amorphous Si83B17 oxynitride with 50% N / ML-r2SCAN (remark: a learned potential made the glass) / static dielectric constant 5.72
non-crystalline Si$_{20.9}$Ca$_{7.7}$Ta$_{6.3}$O$_{65.2}$ / ML-r2SCAN (remark: a learned potential made the glass) / static dielectric constant 7.6
amorphous In73Mg21Si6 oxide / ML-r2SCAN (remark: a learned potential made the glass) / static dielectric constant 14.4
non-crystalline Ge$_{18.8}$Zr$_{5.5}$Ta$_{5.8}$Si$_{2.3}$O$_{67.6}$ / ML-r2SCAN (remark: a learned potential made the glass) / static dielectric constant 9.3
non-crystalline Hf$_{12.8}$La$_{10}$Zr$_{8.9}$Al$_{3.9}$O$_{64.3}$ / ML-r2SCAN (remark: a learned potential made the glass) / static dielectric constant 21.0
amorphous Nb34Ga27Zn21Sn18 oxide / ML-r2SCAN (remark: a learned potential made the glass) / static dielectric constant 16.0
non-crystalline GeSbO (atomic ratio Ge:Sb:O = 16:26:58) / ML-r2SCAN (remark: a learned potential made the glass) / static dielectric constant 15.0
amorphous Al49Bi42Ta9 oxide / ML-r2SCAN (remark: a learned potential made the glass) / static dielectric constant 17.0